Estimated by a model fitted to DFT

| Crystal | System | Method | Remark | Transition level above valence band (0/-1) [eV] |
|---|---|---|---|---|
| monoclinic HfO2 | Nb replacing Hf complexed with As replacing O (NbHf–AsO) | surrogate HSE06 | shallow levels aren't counted | 4.16 |